# Properties predicted by machine learning for known or invented materials

[ML-r²SCAN+rVV10] Rb3Nb2O11 in P2_1/c, No. 14: distance to the next valence band = 0.00 eV
[ML-r²SCAN+rVV10] K2AgP in R-3m, No. 166: distance to the next valence band = 0.07 eV
[ML-r²SCAN+rVV10] Sb22H13N22Cl13 in P-1, No. 2: distance to the next valence band = 0.03 eV
[ML-r²SCAN+rVV10] Ba4Li4Ce2Te5S5 in C2/m: distance to the next valence band = 0.07 eV
[ML-r²SCAN+rVV10] C14H9BrN2O2 in C2, No. 5: distance to the next valence band = 0.03 eV
[ML-r2SCAN meta-GGA] BaAl2V2B2O12 in P-1, No. 2: distance to the next valence band = 0.02 eV
[ML-r²SCAN+rVV10] GaTlRb2Cl6 in R3, No. 146: distance to the next valence band = 1.00 eV
[ML-r2SCAN meta-GGA] Si3Ge9Mo3P19 in Pmna, No. 53: distance to the next valence band = 0.00 eV
[ML-r²SCAN+rVV10] Hf2Ge3S9 in Cm, No. 8: distance to the next valence band = 0.50 eV
[ML-r2SCAN meta-GGA] BaPtO3 (barium platinate) in Pnma, No. 62: distance to the next valence band = 0.00 eV
[ML-r²SCAN+rVV10] C12H10ClF3O4 in P-1, No. 2: distance to the next valence band = 0.03 eV
[ML-r²SCAN+rVV10] Ca2Ge2ZnTe5 in I-4m2, No. 119: distance to the next valence band = 0.37 eV
[ML-r²SCAN+rVV10] C18H20O8As2Sn in C2: distance to the next valence band = 0.04 eV
[ML-r²SCAN+rVV10] ScIrS3 in P2_1/m, No. 11: distance to the next valence band = 0.25 eV
[ML-r2SCAN meta-GGA] CsMgRhF6 in Imma, No. 74: distance to the next valence band = 0.02 eV
[ML-r2SCAN meta-GGA] SrMg2(VO4)2 in P-1, No. 2: distance to the next valence band = 0.01 eV
[ML-r²SCAN+rVV10] S6H10Cl2N4 in P2_1/c, No. 14: distance to the next valence band = 0.00 eV
[ML-r²SCAN+rVV10] C3H8NO5P in P2_1/c, No. 14: distance to the next valence band = 0.00 eV
[ML-r2SCAN meta-GGA] PtBF7 in P2_1/c, No. 14: distance to the next valence band = 0.00 eV
[ML-r2SCAN meta-GGA] PbSeO3 (lead selenite) in P2_1/m, No. 11: distance to the next valence band = 0.09 eV
[ML-r2SCAN meta-GGA] K2ZnGe2O6 in C222_1, No. 20: distance to the next valence band = 0.00 eV
[ML-r2SCAN meta-GGA] Be2Ge2As3P in C2: distance to the next valence band = 0.01 eV
[ML-r2SCAN meta-GGA] NbAsO5 in C2/c: distance to the next valence band = 0.08 eV
[ML-r²SCAN+rVV10] H11Se13O4F in Pc, No. 7: distance to the next valence band = 0.01 eV